Estimates from a network trained on simulations for known or invented materials

When KCoMn₂O₆ (space group C2) is calculated with ML-r2SCAN+U, the estimated VBM–CBM gap is 2.34 eV. We ran ML-r²SCAN on Sc₃PtN (space group Cmcm) and found that its estimated VBM–CBM gap is 0.00 eV. When RhIn6Ge2 (space group P-62m) is calculated with ML-r²SCAN, the estimated VBM–CBM gap is 0.00 eV. We ran ML-r²SCAN on Hf4GaSi3Pd4 (space group F-43m) and found that its estimated VBM–CBM gap is 0.00 eV. When Li₁₂Cd₆In (space group R3̄) is calculated with ML-r²SCAN, the estimated VBM–CBM gap is 0.00 eV. We ran ML-r²SCAN on ScV2O4 (space group P3121) and found that its estimated VBM–CBM gap is 0.13 eV. We ran ML-r2SCAN+rVV10 on RbAlP₂Se₇ (space group C2) and found that its estimated VBM–CBM gap is 1.77 eV. When AlGa₁₀Ag₆Rh₄Se₁₄ (space group P1̄) is calculated with ML-r2SCAN+rVV10, the estimated VBM–CBM gap is 0.00 eV. We ran ML-r2SCAN+rVV10 on K₂Ir₃Sb₆ (space group C2/m) and found that its estimated VBM–CBM gap is 0.00 eV. When C₁₇Rb₁₄S₆ (space group P1̄) is calculated with ML-r2SCAN+rVV10, the estimated VBM–CBM gap is 1.56 eV. We ran ML-r2SCAN+rVV10 on Pb₂Se₃ (space group C2/c) and found that its estimated VBM–CBM gap is 0.69 eV. We ran ML-r²SCAN on Y2Zn5Ga (space group Cmcm) and found that its estimated VBM–CBM gap is 0.00 eV. We ran ML-r²SCAN on Tb₅NiPb₃ (space group P6₃/mcm) (remark: 4f levels left out) and found that its estimated VBM–CBM gap is 0.00 eV. When ScAgIn (space group F-43m) is calculated with ML-r²SCAN, the estimated VBM–CBM gap is 0.00 eV. When MgRh₄O₈ (space group Cm) is calculated with ML-r2SCAN+U, the estimated VBM–CBM gap is 0.00 eV. When RbAgZnSe₂ (space group Cmme) is calculated with ML-r2SCAN+rVV10, the estimated VBM–CBM gap is 2.07 eV.